Estimates for ideal, clean interfaces

According to ML-estimated r2SCAN+rVV10, Pnnm Zr2Se(010) on R-3m GaGeTe(0001) (remark: this method failed a lab check: work of separation) has a work of separation of 1.32 J/m².
At the ML-estimated r2SCAN+rVV10 level, RuS2(100) on a KNiF3(100) substrate shows a work of separation of 0.8 J/m².
At the ML-estimated r2SCAN+rVV10 level, a film of Pt(001) on NaF(110) (rock salt type) (remark: this method failed a lab check: a work of adhesion's change between two substrates) shows a work of separation of 0.66 J/m².
According to ML-estimated r2SCAN+rVV10, Pm-3m SmRh(110) on I4/mmm BaO2(001) (remark: this method failed a lab check: work of separation) has a work of separation of 3.24 J/m².
According to ML-estimated r2SCAN+rVV10, MgB2(10-10) on a PdGe(011) substrate has a work of separation of 2.17 J/m².
According to ML-estimated r2SCAN+rVV10, Fm-3m LaS(100) on F-43m YNiSb(100) (remark: this method failed a lab check: work of separation) has a work of separation of 1.34 J/m².
According to ML-estimated r2SCAN+rVV10, MoB2(10-11) on a NaBr(100) substrate (remark: this method failed a lab check: work of separation) has a work of separation of 0.68 J/m².
According to ML-estimated r2SCAN+rVV10, Ta3AlC2(0001) on an YIr2(111) substrate has a work of separation of 4.55 J/m².
According to ML-estimated r2SCAN+rVV10, YAlO3(001) on a TlAlF4(001) substrate has a work of separation of 0.42 J/m².
At the ML-estimated r2SCAN+rVV10 level, WC(10-11) on a Cu2HgSiSe4(010) substrate (remark: this method failed a lab check: work of separation) shows a work of separation of 1.84 J/m².
At the ML-estimated r2SCAN+rVV10 level, I41md TaP(001) on C2/c BiO2(11-1) (remark: this method failed a lab check: work of separation) shows a work of separation of 5.09 J/m².
At the ML-estimated r2SCAN+rVV10 level, LaGa2(10-11) on a ZrN(100) substrate shows a work of separation of 1.47 J/m².
At the ML-estimated r2SCAN+rVV10 level, ZrTe(10-10) on a TeO2(100) substrate (remark: this method failed a lab check: work of separation) shows a work of separation of 0.24 J/m².
At the ML-estimated r2SCAN+rVV10 level, Be(0001) on a PtS2(0001) substrate (remark: this method failed a lab check: work of separation) shows a work of separation of 0.67 J/m².
At the ML-estimated r2SCAN+rVV10 level, V3Sb(100) on a MoP(10-10) substrate shows a work of separation of 3.55 J/m².
At the ML-estimated r2SCAN+rVV10 level, ScSe(100) on a LuMg(111) substrate shows a work of separation of 1.22 J/m².
According to ML-estimated r2SCAN+rVV10, P63/mmc AuSn(0001) on Pm-3m Ni3Si(111) has a work of separation of 2.62 J/m².
At the ML-estimated r2SCAN+rVV10 level, Pd(100) on a Ti2Se(100) substrate shows a work of separation of 4.24 J/m².
According to ML-estimated r2SCAN+rVV10, ZrSi(010) on a CoPt(001) substrate has a work of separation of 5.47 J/m².
According to ML-estimated r2SCAN+rVV10, NbC(100) on a NiSb(10-10) substrate has a work of separation of 0.94 J/m².
At the ML-estimated r2SCAN+rVV10 level, Pm-3m ScRh3(110) on Fm-3m Na2S(110) (remark: this method failed a lab check: work of separation) shows a work of separation of 1.26 J/m².
According to ML-estimated r2SCAN+rVV10, Cd(0001) on Ti-ended Ti2GaC(0001) (211 MAX structure) (remark: this method has passed no lab check, and failed one on pairs that react) has a work of separation of 3.12 J/m².
At the ML-estimated r2SCAN+rVV10 level, a film of Ce(001) on YAlO3(001) (orthorhombic perovskite type) (remark: this method failed a lab check: a work of adhesion's change between two substrates) shows a work of separation of 1.94 J/m².
At the ML-estimated r2SCAN+rVV10 level, P4/nmm WO3(001) on R-3m KLaO2(10-14) shows a work of separation of 0.47 J/m².
At the ML-estimated r2SCAN+rVV10 level, TiRe(100) on a CaAg(010) substrate shows a work of separation of 2.74 J/m².
According to ML-estimated r2SCAN+rVV10, TiN(100) on a PrB6(111) substrate has a work of separation of 1.16 J/m².
According to ML-estimated r2SCAN+rVV10, P63/mmc Nb2AlC(0001) on P42/mnm IrO2(110) has a work of separation of 5.07 J/m².
At the ML-estimated r2SCAN+rVV10 level, I4/mmm WSi2(101) on Cmcm SnSe(010) (remark: this method failed a lab check: work of separation) shows a work of separation of 0.84 J/m².
According to ML-estimated r2SCAN+rVV10, Pd(111) on a Cu2SnTe3(101) substrate has a work of separation of 2.23 J/m².
At the ML-estimated r2SCAN+rVV10 level, RuO2(101) on a hexagonal MoTe2(0001) substrate (remark: this method failed a lab check: work of separation) shows a work of separation of 0.4 J/m².
According to ML-estimated r2SCAN+rVV10, MnPt(101) on an Ir4Si5(001) substrate has a work of separation of 3.03 J/m².
At the ML-estimated r2SCAN+rVV10 level, TiSb2(110) on a NbPd3(112) substrate shows a work of separation of 2.89 J/m².